Estimates, from a fitted model

Each compound, then its ML-estimated bulk modulus [GPa]
tetragonal Sr0.15Ca0.85N2 [I4/mmm]: 80
Zn0.97Mn0.03Te: 50
phosphorus mononitride: 59
Lu2Pd2O7: 210
Sm3Fe5O12: 160
Mn3P2SO10: 80
Ce6SbO12: 150
Ca0.45La0.55FeO2.833: 150
Ge2SO: 33
Lu2SrAl2O7: 190
Li3.12P0.75S0.25O4: 66
La2Al4O9 [Pbam]: 150
SnH: 22
Ca2ReH11: 38
SbS3: 18
Ba0.25Eu0.75O [Fm-3m]: 100
SiF2.8Cl1.2: 9
Si2Os: 220
Al0.45Ga0.55PO4: 34
Nd2CaH10Si6O21: 63
TaZnHgHO5 [Pnma]: 100
TbZnSn: 67
monoclinic PrYO3 [C2/m]: 150
SiO1.84S0.16: 42